Estimated by a model fitted to DFT

Q: What does ML-predicted r2SCAN+rVV10 give for orthorhombic Ir2Si(010)/A15 Nb3Au(110)?
A: The work of separation is 5.43 J/m².

Q: What does ML-predicted r2SCAN+rVV10 give for Fd-3m Pd13Te3(100) on P63/mmc TaS2(0001)?
A: The work of separation is 1.43 J/m².

Q: What does ML-predicted r2SCAN+rVV10 give for Pm-3n Nb3Au(110) on Pm-3m YMg(100)?
A: The work of separation is 3.01 J/m².

Q: What does ML-predicted r2SCAN+rVV10 give for orthorhombic CaTi2O4(001)/cubic TaN(100)?
A: The work of separation is 1.92 J/m².

Task: estimate the ML-predicted r2SCAN+rVV10 result for cubic AgBr(100)/tetragonal LaOF(101).
Answer: work of separation 0.54 J/m²

Q: What does ML-predicted r2SCAN+rVV10 give for rhombohedral MoB2(01-12)/orthorhombic OsAs2(010) (remark: this method failed a lab check: work of separation)?
A: The work of separation is 2.31 J/m².

Task: estimate the ML-predicted r2SCAN+rVV10 result for trigonal TiTe2(0001)/tetragonal Ta2Si(101).
Answer: work of separation 1.36 J/m²

Q: What does ML-predicted r2SCAN+rVV10 give for R-3m Bi(0001) on R-3m Ca2AsI(0001) (remark: this method failed a lab check: work of separation)?
A: The work of separation is 0.23 J/m².

Task: estimate the ML-predicted r2SCAN+rVV10 result for cubic TiRu(100)/orthorhombic Ca2Sn(100) (remark: this method failed a lab check: work of separation).
Answer: work of separation 2.35 J/m²

Q: What does ML-predicted r2SCAN+rVV10 give for hexagonal Ru(0001)/rhombohedral KTbS2(10-11) (remark: this method failed a lab check: work of separation)?
A: The work of separation is 1.42 J/m².

Q: What does ML-predicted r2SCAN+rVV10 give for P63/mmc Cd(10-10) on I-42d ZnGeAs2(110) (remark: this method failed a lab check: work of separation)?
A: The work of separation is 1.01 J/m².

Q: What does ML-predicted r2SCAN+rVV10 give for B2 TbMg(110)/scheelite-type CaZnF4(001) (remark: this method failed a lab check: work of separation)?
A: The work of separation is 2.16 J/m².

Task: estimate the ML-predicted r2SCAN+rVV10 result for cubic PtAl(110)/tetragonal Sr2Nb5O9(001).
Answer: work of separation 2.04 J/m²

Task: estimate the ML-predicted r2SCAN+rVV10 result for orthorhombic CrB(021)/rhombohedral La4Ti3O12(0001) (remark: this method failed a lab check: work of separation).
Answer: work of separation 2.28 J/m²

Task: estimate the ML-predicted r2SCAN+rVV10 result for B2 VTc(111)/TiSi2(010) (Fddd).
Answer: work of separation 4.82 J/m²

Q: What does ML-predicted r2SCAN+rVV10 give for hexagonal Li3P(0001)/cubic InP(111)B?
A: The work of separation is 1.1 J/m².

Q: What does ML-predicted r2SCAN+rVV10 give for P6/mmm Li3N(10-10) on F-43m AlAs(110)?
A: The work of separation is 1.53 J/m².

Task: estimate the ML-predicted r2SCAN+rVV10 result for I4/m Nb5Se4(100) on P-3m1 Sm2O2S(0001) (remark: this method failed a lab check: work of separation).
Answer: work of separation 0.63 J/m²

Task: estimate the ML-predicted r2SCAN+rVV10 result for rhombohedral KLuS2(10-14)/tetragonal AlInAs2(100) [zincblende (110)].
Answer: work of separation 0.61 J/m²

Q: What does ML-predicted r2SCAN+rVV10 give for hexagonal TaS2(0001)/orthorhombic LaScO3(001) (remark: this method failed a lab check: work of separation)?
A: The work of separation is 0.7 J/m².

Task: estimate the ML-predicted r2SCAN+rVV10 result for MAX-phase Ti2AlN(0001)/corundum-type Mg4Nb2O9(0001) (remark: this method failed a lab check: work of separation).
Answer: work of separation 2.95 J/m²

Task: estimate the ML-predicted r2SCAN+rVV10 result for fluorite CaF2(111)/A-type Nd2O3(0001).
Answer: work of separation 1.42 J/m²

Task: estimate the ML-predicted r2SCAN+rVV10 result for 4H SiC(0001)B/trigonal MgO2H2(0001).
Answer: work of separation 1.07 J/m²

Task: estimate the ML-predicted r2SCAN+rVV10 result for the Fe(110)–B2O3(01−11) (trigonal boria structure) interface (remark: this method failed a lab check: a work of adhesion's change between two substrates).
Answer: work of separation 0.79 J/m²

Task: estimate the ML-predicted r2SCAN+rVV10 result for cubic LaPb3(111)/cubic Si(111) (remark: this method failed a lab check: work of separation).
Answer: work of separation 2 J/m²

Task: estimate the ML-predicted r2SCAN+rVV10 result for trigonal Ta2C(0001)/paraelectric BaAl2O4(0001) (remark: this method failed a lab check: work of separation).
Answer: work of separation 2.74 J/m²

Q: What does ML-predicted r2SCAN+rVV10 give for cubic HfW2(100)/tetragonal Sr4As2O(001) (remark: this method failed a lab check: work of separation)?
A: The work of separation is 1.86 J/m².

Task: estimate the ML-predicted r2SCAN+rVV10 result for Fm-3m Rb2SnCl6(111) on Fm-3m Rb2PbCl6(111).
Answer: work of separation 0.31 J/m²

Q: What does ML-predicted r2SCAN+rVV10 give for L12 ThRh3(110)/cubic KZnF3(110) (remark: this method failed a lab check: work of separation)?
A: The work of separation is 1.42 J/m².

Q: What does ML-predicted r2SCAN+rVV10 give for the NiAl(110)–CaO(001) (rock salt structure) interface (remark: this method failed a lab check: a work of adhesion's change between two substrates)?
A: The work of separation is 0.98 J/m².

Q: What does ML-predicted r2SCAN+rVV10 give for P6/mmm TiB2(10-11) on Cmce Ga(111)?
A: The work of separation is 2.58 J/m².

Task: estimate the ML-predicted r2SCAN+rVV10 result for cubic LaRu2(100)/cubic MgPd(100).
Answer: work of separation 3.13 J/m²